Rough figures, taken from calculations and perturbed at random

diamond cubic Si, antimony–oxygen complex (Sb(Si)–O(i)); approximate DFT-HSE06; E_bind ((Sb(Si)–O(i))[1+] from Sb(Si)[1+] + O(i)[0], positive if bound): 0.01 eV
alpha-GaN, magnesium–vacancy complex (Mg(Ga)–V(Ga)); approximate DFT-HSE06 (remark: Mg_Ga–v_Ga can rearrange into a lower defect); double acceptor level (2-/1-) above Ev: 1.56 eV
ZnS in F-43m, vacancy-mediated titanium diffusion on the zinc sublattice, zinc-blende, neutral; approximate DFT-r2SCAN; 3D migration barrier: 1.01 eV
low quartz (SiO2), carbon–magnesium complex (C(O)–Mg(Si)); approximate DFT-HSE06 (remark: C_O–Mg_Si(-3) may not be converged; C_O–Mg_Si(-4) may not be converged); transition level (4-/3-) above Ev: 7.87 eV